Output of a DFT surrogate for real and hypothetical materials.

With ML-r2SCAN+rVV10, we obtain for CPSe (Pnna) a me* of 0.89 m_0.
Calculations on HgMg2Te3 (Cc, monoclinic) with ML-HSEsol yield a total (electronic + ionic) dielectric constant of 10.1.